Rough figures, taken from calculations and perturbed at random

When Ti on Hf's site next to interstitial O in monoclinic HfO2 [P21/c] is calculated with approximate HSE06, the E(2−/3−) - E$_{VBM}$ is 4 eV.